According to ML-r2SCAN+rVV10, the Cu(111)/YF<sub>3</sub>(111) (β-YF3 structure) interface (remark: this method failed a lab check) has a work of separation (WoS) of 0.54 J m-2.